## Y3InN4 (I4/mmm), Y migration by the vacancy mechanism, charge: 2, path: the easiest
ML-HSE06 on a learned potential's paths results
migration energy barrier: 2.53 eV

## orthorhombic Ca12MgCu5 (Immm), migration of the Ca vacancy, path: the easiest
ML-r2SCAN on a learned potential's paths results
migration energy barrier: 0.39 eV

## Th6PtC4 (C2/m), C migration by the vacancy mechanism, path: the easiest
ML-r2SCAN on a learned potential's paths results
migration energy barrier: 2.18 eV

## cubic PbGe7 (P-43m), migration of the Ge vacancy, path: the easiest
ML-r2SCAN on a learned potential's paths results
migration energy barrier: 0.56 eV

## orthorhombic Pb(N3)Br (Pnma), migration of the N vacancy, ion charge: -3, path: the easiest
ML-HSE06 on a learned potential's paths results
migration energy barrier: 0.57 eV

## MnRhVO6 (P-31c), Mn migration by the vacancy mechanism, charge: 3, path: the easiest
ML-r2SCAN on a learned potential's paths results
migration energy barrier: 2.66 eV

## monoclinic Sn2Te2AsP3 (C2), Sn hopping between interstitial positions, ion charge: 2, path: the easiest
ML-r2SCAN on a learned potential's paths results
migration energy barrier: 0.46 eV

## monoclinic Ti6C3O2N (C2/m), migration of the O vacancy, path: the easiest
ML-r2SCAN on a learned potential's paths results
migration energy barrier: 2.98 eV